Task: estimate the ML-r2SCAN+rVV10 result for AlP(110) on B(112̄0), fit 2 (remark: this method failed a lab check).
Answer: interface separation energy 1.87 J/m2

Task: estimate the ML-r2SCAN+rVV10 result for the Sn(100)–MoO₂(010) interface (remark: this method failed a lab check).
Answer: work of interfacial separation per unit area 0.62 J/m2

Q: What does ML-r2SCAN+rVV10 give for an Al₂Ba₃P₄(101) slab (space group C2/c, no. 15)?
A: The ionization potential (IP) is 3.54 eV.

Q: What does ML-r2SCAN+rVV10 give for ML ZrS₃ contacted by Ga(010)?
A: The unrelaxed interfacial cleavage energy is 0.88 J/m2.

Task: estimate the ML-r²SCAN result for BBa₂FeO₁₁Sr₂ (space group P2₁/c, no. 14).
Answer: average LTC at 300 K excluding isotope scattering, from r2SCAN Boltzmann transport calculations 1.33 W/(m K)

Q: What does ML-r2SCAN+U give for MgO₆Sb₂ (space group P4₂/mnm, no. 136)?
A: The formation energy from the elements is -2.03 eV atom⁻¹.

Q: What does ML-r2SCAN with hybrid band edges give for a-Ca₀.₇Hf₀.₃O₁.₃ deposited on Ga₂AsP (remark: a learned potential made the glass; this method failed a lab check)?
A: The conduction band offset ΔEc (positive if lower in the semiconductor) is 1.34 eV.

Task: estimate the ML-r²SCAN result for BaCd₂O₁₂Y₆ (space group P6̄, no. 174).
Answer: average LTC at 300 K excluding isotope scattering, from r2SCAN Boltzmann transport calculations 2.94 W/(m K)